Estimated by a model fitted to DFT

| Crystal | Symmetry | Case | Theory | Remark | Result |
|---|---|---|---|---|---|
| zinc-blende GaAs | #216 | defect pair of a silicon substitutional on gallium and a lithium interstitial defect | ML-HSE06 | - | binding energy (positive if they attract) (Si_Ga(+1) + Li_i(+1) → Si_Ga–Li_i(+2)) -0.38 eV |
| monoclinic ZrO$_{2}$ | #14 | defect pair of a chromium interstitial defect and a lithium interstitial defect | ML-predicted HSE06 | - | binding energy (positive if they attract) (Cr_i(-1) + Li_i(0) → Cr_i–Li_i(-1)) 0.63 eV |
| BN | F-43m | Zr on B's site next to interstitial Mn | ML-predicted HSE06 | - | binding energy (positive if they attract) (Zr_B(+1) + Mn_i(+2) → Zr_B–Mn_i(+3)) -0.82 eV |
| zircon-type ZrSiO$_{4}$ | - | defect pair of a potassium substitutional on silicon and a tin substitutional on zirconium | ML-HSE06 | shallow levels aren't counted | transition level below conduction band (+1/0) 5.08 eV |